the Ga0.5625In0.4375As/In0.3125Al0.5625Ga0.125As heterojunction on InP(110) was studied in ML-HSE06 with spin–orbit coupling (remark: this method failed a lab check), where its valence-band offset (In0.4375Ga0.5625As minus In0.3125Al0.5625Ga0.125As) equals 0.2 eV.
Within ML-HSE06, non-crystalline Si0.76La0.18Ta0.06O1.435N0.337 (remark: a learned potential made the glass) is found to have an estimated band gap (tail states included) of 4.4 eV.
non-crystalline B0.61Si0.2Ti0.19O1.233N0.308 was studied in ML-r2SCAN (remark: a learned potential made the glass), where its static dielectric constant equals 6.4.
Within ML-r2SCAN, tetragonal MgSi5P2 in P-4m2 (at T = 300 K) is found to have a lattice thermal conductivity without isotope scattering of 26 W/(m·K).
Within an ML model of a dielectric-dependent hybrid with spin–orbit coupling, β-In0.5Ga1.5O3/β-Al1.5Ga0.5O3 on β-Ga2O3(010) (remark: this method failed a lab check) is found to have a valence-band offset (β-In0.5Ga1.5O3 minus β-Al1.5Ga0.5O3) of 0.2 eV.
Within ML-r2SCAN, Bi3PtO6 in P3 is found to have a ΔHf of -1.0 eV atom⁻¹.
Within ML-r2SCAN, non-crystalline H36W32N32 (mass density 1.892 g cm⁻³) (remark: a learned potential made the glass) is found to have a static dielectric constant of 12.
Within ML-r2SCAN, the (101) orthorhombic calcium scandium oxide CaSc2O4 surface in Pnma is found to have an ionization potential of 5.8 eV.
the (100) monoclinic sodium indium tungsten oxide NaInW2O8 surface in P2/c (from the bulk band edges) was studied in ML-HSE06, where its ionization potential equals 6.7 eV.
Within ML-r²SCAN+rVV10, cubic sodium chloride NaCl in F-43m is found to have a ΔHf of -2.0 eV atom⁻¹.
Within ML-r²SCAN with HSE06 band edges, PtSn2 in contact with GaN(10-10) (remark: this method failed a lab check) is found to have an n-type Schottky barrier height of 1.2 eV.
Within ML-r2SCAN, non-crystalline 48MgO-33SiO2-19TiO2 (mol%) (remark: a learned potential made the glass) is found to have a form. energy of -3.0 eV atom⁻¹.